Machine-learning estimates, not calculations

* Co₃O₄(110)/NdS₂(010): ML-estimated r2SCAN+rVV10 interfacial work of separation 1.72 J m-2
* I4/mcm Hf2Si(001) on Fm-3m CrN(100): ML-estimated r2SCAN+rVV10 (remark: this method failed a lab check: work of separation) interfacial work of separation 3.38 J m-2
* Cmcm TaB(001) on Pm-3m YbPd(111): ML-estimated r2SCAN+rVV10 interfacial work of separation 3.39 J m-2
* CoAl(111)/Sr₂NI(0001): ML-estimated r2SCAN+rVV10 (remark: this method failed a lab check: work of separation) interfacial work of separation 0.51 J m-2